Estimates, from a fitted model

compound | ML-estimated longitudinal sound velocity [km/s]
CaCo₁.₅₃₈Mn₀.₀₅Ni₀.₃₀₂As₂ [No. 139] is 4.70
BaNi2As1.89P0.11 [I4/mmm] is 3.99
europium magnesium antimonide (Eu₂MgSb₂) is 3.51
magnesium yttrium antimonide (Mg₂.₉₈Y₀.₀₂Sb₂) is 3.89
Pd₅Si₀.₇₅P₀.₂₅ is 4.76
GeNiZn is 4.87
CaB₂PbF₁₂ is 3.22
terbium gallium silicide (TbGa₂Si₂) is 5.00
Ti₃GaON is 7.5
NCl₃ is 2.71
SrH4SO6 is 4.67
Ag₁₀Sb₄S₁₁ is 2.58
RhSiTe3 is 3.16
lithium bismuth selenide (LiBiSe₂) is 3.14
cadmium silicide (CdSi) is 4.24
Ca3Al2Si3Se12 is 4.06